Surrogate-model predictions

1. HfS₃(001) (P2₁/m)/MgF₂(101) (P4₂/mnm) stack: surrogate r²SCAN+rVV10 W_sep 0.24 J m⁻²
2. AgMg(110) on Pb-ended PbTiO3(100) (tetragonal perovskite structure): surrogate r²SCAN+rVV10 (remark: this method failed a lab check: a work of adhesion's change between two substrates) W_sep 0.88 J m⁻²
3. TlInTe₂(110) (I4/mcm)/BaZnOS(010) (Cmcm) stack: surrogate r²SCAN+rVV10 W_sep 0.38 J m⁻²
4. Ru(0001) on Al-ended V2AlC(0001) (211 MAX structure): surrogate r²SCAN+rVV10 (remark: this method has passed no lab check, and failed one on pairs that react) W_sep 4.79 J m⁻²